Machine-learning estimates, not calculations

* rutile GeO2 (P42/mnm), nitrogen on the oxygen site next to tin at a germanium site: ML-estimated HSE06 binding energy at E_F = the valence band's top 0.04 eV
* InGaZnO4 (P2/m), Al on Zn's site next to Sn on Zn's site, an ordered alloy: ML-HSE06 (remark: shallow levels aren't counted) position of the +2/+1 level above the VBM 2.78 eV
* bixbyite Y2O3, Ni_Y + V_Y complex with charge -4: ML-predicted HSE06 migration barrier 2.23 eV
* theta-Al2O3, complex of substitutional rhenium on the aluminum sublattice and substitutional antimony on the aluminum sublattice: ML-HSE06 binding energy of the pair in charge state +2 0.04 eV
* 2H-MoS2 (P63/mmc), nearest-neighbor pair of substitutional nitrogen on the sulfur sublattice and a Ca_Mo substitution: surrogate HSE06 binding energy evaluated at mid-gap 0.18 eV
* 4H-silicon carbide (P63mc, no. 186), carbon vacancy paired with a vanadium interstitial defect: surrogate HSE06 (remark: shallow levels aren't counted) donor ionization energy (+1/0) 1.29 eV
* wurtzite GaN, complex of a Sc_Ga substitution and a nickel interstitial: ML-HSE06 binding energy (positive if they attract) (Fermi level at the valence band's top) 0.25 eV
* α-quartz SiO2 (P3221), Ca_Si-Sn_Si complex: estimated HSE06 binding energy associated with Ca_Si(-1) + Sn_Si(0) → Ca_Si–Sn_Si(-1) 0.34 eV
* TiO2 (P42/mnm), +1 state of Al_i, rutile: ML-HSE06 long-range migration barrier 1.1 eV
* diamond cubic Si (Fd-3m), extra Cu atom between lattice sites and the As_Si substitutional defect side by side: surrogate HSE06 complex binding energy for total charge 0 0.43 eV
* ZrO2 (P42/nmc), interstitially diffusing Sb in charge state -1, tetragonal: ML-predicted r2SCAN migration barrier 0.92 eV
* zinc-blende AlAs, complex of a Ga atom occupying an Al site and Ge replacing an Al atom: ML-estimated HSE06 binding energy (positive if they attract) (Ga_Al(0) + Ge_Al(+1) → Ga_Al–Ge_Al(+1)) 0.02 eV